Within ML-r2SCAN meta-GGA, SnSr(CO₃)₂ (C2/c) (temp. 300 K) is found to have a κL (isotopically pure) of 1.30 W/(m K).

Within ML-r2SCAN meta-GGA, Cu2CdGeTeS3 (P1) (temperature: 300) is found to have a Tr(κL)/3 of the isotopically pure material at room temperature (BTE, r2SCAN functional) of 3.7 W/(m K).

Within ML-r2SCAN meta-GGA, C₅H₈Cl₃MnNO (P2₁/c) (temp. 300 K) is found to have a κL (isotopically pure) of 1.11 W/(m K).

Within ML-r2SCAN+rVV10, SrCdBr4 (R-3m) (temperature: 300) is found to have a Tr(κL)/3 of the isotopically pure material at room temperature (BTE, r2SCAN functional) of 1.23 W/(m K).

Within ML-r2SCAN meta-GGA, Co₃VSe₂S₂ (Cmm2) (temperature: 300) is found to have a Tr(κL)/3 of the isotopically pure material at room temperature (BTE, r2SCAN functional) of 6.0 W/(m K).

Bi₂Cr₂Te₃Se₃ (R3m) (temp. 300 K) was studied in ML-r2SCAN+rVV10, where its κL (isotopically pure) equals 2.85 W/(m K).

BeCdS₂ (Pmn2₁) (temp. 300 K) was studied in ML-r2SCAN meta-GGA, where its κL (isotopically pure) equals 8.5 W/(m K).

Within ML-r2SCAN+rVV10, NaAuSe2 (Pnnm) is found to have a Tr(κL)/3 of the isotopically pure material at room temperature (BTE, r2SCAN functional) of 3.03 W/(m K).

NiPtF6 (P21/m) (at 300 K) was studied in ML-r2SCAN meta-GGA, where its κL (isotopically pure) equals 6.8 W/(m K).

Within ML-r2SCAN+U, Ba₂NaAlO₆ (C2/c) (temp. 300 K) is found to have a κL (isotopically pure) of 1.96 W/(m K).

Bi₄Ir₄SeS₃ (Pbca) was studied in ML-r2SCAN+rVV10, where its Tr(κL)/3 of the isotopically pure material at room temperature (BTE, r2SCAN functional) equals 9.5 W/(m K).

Within ML-r2SCAN meta-GGA, Cd₄ZnSe₅ (I4̄) (temp. 300 K) is found to have a κL (isotopically pure) of 5.1 W/(m K).

Within ML-r2SCAN meta-GGA, K₂Si₂O₅ (Cc) (temp. 300 K) is found to have a κL (isotopically pure) of 1.30 W/(m K).

Within ML-r2SCAN meta-GGA, CH₇N₅O₃ (P1̄) (temp. 300 K) is found to have a κL (isotopically pure) of 2.32 W/(m K).

Within ML-r2SCAN meta-GGA, Na3LiUO5 (P-1) (at 300 K) is found to have a κL (isotopically pure) of 2.43 W/(m K).

Pr₇Cd₈FeP₈O₈ (P1̄) (temperature: 300) was studied in ML-r2SCAN meta-GGA, where its Tr(κL)/3 of the isotopically pure material at room temperature (BTE, r2SCAN functional) equals 2.88 W/(m K).

Within ML-r2SCAN meta-GGA, NaLiYb2F8 (Cmcm) is found to have a Tr(κL)/3 of the isotopically pure material at room temperature (BTE, r2SCAN functional) of 2.49 W/(m K).

Within ML-r2SCAN meta-GGA, Na2Mg2AsP (P4mm) (at 300 K) is found to have a κL (isotopically pure) of 2.12 W/(m K).

Within ML-r2SCAN+rVV10, SiTe3 (P41) is found to have a Tr(κL)/3 of the isotopically pure material at room temperature (BTE, r2SCAN functional) of 0.77 W/(m K).

Na16In4GeTe12 (I23) (temperature: 300) was studied in ML-r2SCAN meta-GGA, where its Tr(κL)/3 of the isotopically pure material at room temperature (BTE, r2SCAN functional) equals 0.38 W/(m K).

K₂Cd₃F₈ (C2/m) (temp. 300 K) was studied in ML-r2SCAN+rVV10, where its κL (isotopically pure) equals 1.92 W/(m K).

Tl₂Zn₁₂Ga₄Sb₈Te₁₃ (Pna2₁) (temp. 300 K) was studied in ML-r2SCAN+rVV10, where its κL (isotopically pure) equals 1.08 W/(m K).

Al₂GeSe (I4̄2d) (temp. 300 K) was studied in ML-r2SCAN meta-GGA, where its κL (isotopically pure) equals 24.0 W/(m K).

Rb₄KCuSb₂ (R3̄m) (temperature: 300) was studied in ML-r2SCAN+rVV10, where its Tr(κL)/3 of the isotopically pure material at room temperature (BTE, r2SCAN functional) equals 0.54 W/(m K).